Machine-learning estimates, not calculations

Compound & Space group & System & Method & Remark & Result \\
\hline
wurtzite AlN & P63mc & Li substituting for Al next to In on the Al sublattice & estimated HSE06 & shallow levels aren't counted & transition level above valence band (-1/-2) 1.84 eV \\
zinc-blende ZnSe & - & nearest-neighbour pair of one F atom in place of a host Se atom and Al occupying one Zn site & ML-estimated HSE06 & - & fixed-charge binding energy for Al_Zn(+1) + F_Se(+1) → Al_Zn–F_Se(+2) -0.2 eV \\
diamond & - & complex of Si substituting for C and a C_i interstitial & ML-estimated HSE06 & - & complex binding energy with E_F at the conduction band's bottom 2.79 eV \\
wurtzite GaN & - & Ta_Ga substitution next to a F_i interstitial & surrogate HSE06 & - & binding energy (positive if they attract) (Ta_Ga(+2) + F_i(-1) → Ta_Ga–F_i(+1)) 1.32 eV \\
monoclinic HfO2 & - & Cu at a site normally held by Hf and substitutional N on the O site side by side & estimated HSE06 & shallow levels aren't counted & energy of the +3/+2 transition above the valence band top 0.95 eV \\
diamond cubic Si & - & interstitial Cu next to interstitial Mn & ML-HSE06 & - & pair binding energy (Cu_i(+1) + Mn_i(0) → Cu_i–Mn_i(+1)) 0.54 eV \\
hexagonal La2O3 & P-3m1 & Cd occupying one La site immediately neighbouring N substituting for O & ML-HSE06 & - & binding energy (attraction positive) for Cd_La(-1) + N_O(0) → Cd_La–N_O(-1) 0.32 eV \\
α-Al2O3 & - & Ca on Al's site next to Se on O's site & surrogate HSE06 & shallow levels aren't counted & energy of the +2/+1 transition below the conduction band bottom 6.84 eV \\
orthorhombic Si2N2O & - & nearest-neighbor pair of a vacancy on the N site and a N vacancy & surrogate HSE06 & - & binding energy (positive if they attract) (v_N(0) + v_N(+1) → v_N–v_N(+1)) 0.82 eV \\
germanium & - & interstitial C immediately neighbouring a single Te atom replacing Ge & ML-estimated HSE06 & shallow levels aren't counted & location of ε(+2/+1) above the valence band edge 0.2 eV \\
monoclinic ZrO2 & P21/c & 1NN complex of La occupying one Zr site with substitutional K on the Zr site & estimated HSE06 & - & binding energy when E_F lies at the conduction band's bottom -0.25 eV \\
h-BN & P63/mmc & complex of Hf in place of one B atom and substitutional Ta on the B sublattice & ML-predicted HSE06 & - & binding energy associated with Hf_B(-1) + Ta_B(-1) → Hf_B–Ta_B(-2) 1.41 eV \\
beta-Ga2O3 & C2/m & extra O atom between lattice sites immediately neighbouring one Ga atom in an interstitial position & ML-HSE06 & - & binding energy (positive if they attract) (Fermi level at the conduction band's bottom) 2.37 eV \\
β-Si3N4 & - & complex of Si occupying one N site and the Te-on-N substitution at nearest-neighbour separation & surrogate HSE06 & - & binding energy of the +3 complex -0.21 eV \\
zinc-blende SiGe & F-43m & C at an interstitial site directly beside In substituting for Si, an ordered alloy & ML-HSE06 & shallow levels aren't counted & transition level above valence band (0/-1) 0.47 eV \\
rhombohedral YOF & - & diffusing Sb interstitials [+1] & surrogate r2SCAN & - & migration barrier 1.43 eV \\
4H-SiC & P63mc & interstitial C next to interstitial vanadium (V, which isn't a vacancy) & ML-estimated HSE06 & shallow levels aren't counted & transition level above valence band (+1/0) 2.11 eV \\
2H-MoS2 & - & S vacancy in the first coordination shell of the Mo_S substitutional defect & ML-HSE06 & shallow levels aren't counted & transition level above valence band (-1/-2) 1.44 eV \\
CaF2 & - & Ta on interstitial sites, q = +5, fluorite-type & ML-predicted r2SCAN & - & activation energy for migration 3.51 eV \\
TiSi2 & Fddd & Pt_Si bound to a nearest-neighbour Si vacancy, C54 & ML-predicted r2SCAN & - & diffusion barrier 1.45 eV \\
rutile TiO2 & P42/mnm & complex of a Cl atom occupying an O site and P on the Ti site & surrogate HSE06 & - & binding energy with the Fermi level at mid-gap 0.35 eV \\
wurtzite ZnO & - & Te at a site normally held by O paired with N at an interstitial site at nearest-neighbour distance & ML-predicted HSE06 & shallow levels aren't counted & location of ε(+2/+1) above the valence band edge 0.53 eV \\
InGaZnO4 & P2/m & nearest-neighbor pair of Ta in place of one In atom and Be at a Ga site, an ordered alloy & ML-predicted HSE06 & - & energy gain upon Be_Ga(-1) + Ta_In(+2) → Be_Ga–Ta_In(+1) 0.71 eV \\
zinc-blende InP & F-43m & nearest-neighbor pair of a Sn atom occupying an In site and Mo in place of one In atom & ML-HSE06 & - & binding energy (positive if they attract) (between neutral defects) 0.3 eV \\